Surrogate-model predictions

estimated r2SCAN+rVV10 run on film of tetragonal Hf2Ge(112) on fcc Rh(110) finished: work of separation per unit area = 5.3 J/m²
estimated r2SCAN+rVV10 run on film of trigonal ZrTe2(0001) on orthorhombic BeSiN2(010) (remark: this method failed a lab check: work of separation) finished: work of separation per unit area = 0.3 J/m²
estimated r2SCAN+rVV10 run on film of orthorhombic BaGeO3(001) on orthorhombic Al4CO4(010) finished: work of separation per unit area = 1 J/m²
estimated r2SCAN+rVV10 run on P63/mmc BN(0001) on F-43m ZnTe(110) finished: work of separation per unit area = 0.2 J/m²
estimated r2SCAN+rVV10 run on film of oP10-CrB4(001) on trigonal SrSb2O6(10-11) (remark: this method failed a lab check: work of separation) finished: work of separation per unit area = 2.2 J/m²
estimated r2SCAN+rVV10 run on film of tetragonal BaS3(100) on orthorhombic LaOS(111) finished: work of separation per unit area = 0.7 J/m²
estimated r2SCAN+rVV10 run on film of hexagonal MgB2(10-11) on hexagonal Li3As(10-10) (remark: this method failed a lab check: work of separation) finished: work of separation per unit area = 1.1 J/m²
estimated r2SCAN+rVV10 run on Fm-3m Ag(110) on C2/m HgCdO2(11-1) (remark: this method failed a lab check: work of separation) finished: work of separation per unit area = 1.2 J/m²
estimated r2SCAN+rVV10 run on Rh(001) on HfC(001) (rock salt structure) (remark: this method has passed no lab check, and failed one on pairs that react) finished: interface separation energy = 3.9 J/m²
estimated r2SCAN+rVV10 run on Ag(001) coating on Ni2Si(101) (Co2Si type) (remark: this method has passed no lab check, and failed one on pairs that react) finished: interface separation energy = 2.5 J/m²
estimated r2SCAN+rVV10 run on film of tetragonal BaNb4O6(100) on CsCl-type NdCd(100) finished: work of separation per unit area = 2.6 J/m²
estimated r2SCAN+rVV10 run on film of tetragonal TiAl(101) on rhombohedral Zr3O(10-11) finished: work of separation per unit area = 2.9 J/m²
estimated r2SCAN+rVV10 run on film of trigonal CaZn2As2(0001) on orthorhombic CaSO4(001) finished: work of separation per unit area = 0.4 J/m²
estimated r2SCAN+rVV10 run on Ga(010) on VSi2(0001) (C40 structure) (remark: this method has passed no lab check, and failed one on pairs that react) finished: interface separation energy = 2.3 J/m²
estimated r2SCAN+rVV10 run on CuAu(101) coating on YAlO3(001) (orthorhombic perovskite type) (remark: this method failed a lab check: a work of adhesion's change between two substrates) finished: interface separation energy = 1.2 J/m²
estimated r2SCAN+rVV10 run on Fm-3m Li2Se(110) on Ama2 Sr2SnS4(100) finished: work of separation per unit area = 0.6 J/m²
estimated r2SCAN+rVV10 run on film of bcc W(110) on orthorhombic Pd3Te2(110) finished: work of separation per unit area = 3.8 J/m²
estimated r2SCAN+rVV10 run on film of tetragonal PrSF(001) on perovskite CaSnO3(010) finished: work of separation per unit area = 1.4 J/m²
estimated r2SCAN+rVV10 run on P-31c Ti3O(0001) on P-6m2 MoP(10-11) finished: work of separation per unit area = 4.8 J/m²
estimated r2SCAN+rVV10 run on film of tetragonal TaMoN(001) on cubic ScAuSn(100) (remark: this method failed a lab check: work of separation) finished: work of separation per unit area = 1.2 J/m²
estimated r2SCAN+rVV10 run on film of L12 VRh3(110) on hexagonal Ru(0001) finished: work of separation per unit area = 4.8 J/m²
estimated r2SCAN+rVV10 run on film of trigonal Tm2O2S(0001) on cubic YNiBi(110) finished: work of separation per unit area = 1.4 J/m²
estimated r2SCAN+rVV10 run on film of tetragonal CoSn2(110) on tetragonal Mn2Au(103) finished: work of separation per unit area = 2.2 J/m²
estimated r2SCAN+rVV10 run on film of tetragonal CoPt(001) on cubic YZn(111) finished: work of separation per unit area = 3.9 J/m²
estimated r2SCAN+rVV10 run on film of C15 ZrW2(110) on orthorhombic Na2PtO2(011) (remark: this method failed a lab check: work of separation) finished: work of separation per unit area = 1.4 J/m²
estimated r2SCAN+rVV10 run on Ni(001) on Al-ended Ti2AlC(0001) (211 MAX structure) (remark: this method has passed no lab check, and failed one on pairs that react) finished: interface separation energy = 4.7 J/m²
estimated r2SCAN+rVV10 run on film of tetragonal TiAl(101) on trigonal HfS2(0001) (remark: this method failed a lab check: work of separation) finished: work of separation per unit area = 1.2 J/m²
estimated r2SCAN+rVV10 run on film of fcc Al(100) on cubic Fe4N(111) finished: work of separation per unit area = 3.8 J/m²
estimated r2SCAN+rVV10 run on film of SnSe(100) (Pnma) on cubic PbS(110) finished: work of separation per unit area = 0.5 J/m²
estimated r2SCAN+rVV10 run on film of bcc W(111) on hexagonal MnAs(10-11) finished: work of separation per unit area = 3.5 J/m²
estimated r2SCAN+rVV10 run on film of L21 Co2MnAl(100) on orthorhombic ZnSb(100) (remark: this method failed a lab check: work of separation) finished: work of separation per unit area = 2.3 J/m²
estimated r2SCAN+rVV10 run on film of monoclinic CoGe(100) on hexagonal Dy(0001) finished: work of separation per unit area = 3.5 J/m²